ML estimates for real and hypothetical materials (not calculations):

Mn2NaKCl6 (No. 146)
functional: ML-DFT-r2SCAN
high-frequency dielectric constant ε_∞ (r2SCAN): 2.86

AlNi2NaO6 (No. 12)
functional: ML-r2SCAN+U and HSE06
high-frequency dielectric constant: 4.71